| Crystal | Theory | GB segregation free energy [eV] |
|---|---|---|
| S dissolved in Co (hcp) at 650 K | ML-r2SCAN | -0.9 |
| B dissolved in Au at 850 K | ML-r2SCAN | -0.2 |
| Pd dissolved in Al at 400 K | ML-r2SCAN | -0.4 |
| Ga in Pd at 600 K | ML-r2SCAN | -0.3 |
| Pb dissolved in Au at 850 K | ML-r2SCAN | -0.4 |
| Tl dissolved in Au at 600 K | ML-r2SCAN | -0.4 |
| In dissolved in Ag at 800 K | ML-r2SCAN | -0.1 |
| N dissolved in Al at 850 K | ML-r2SCAN | -0.3 |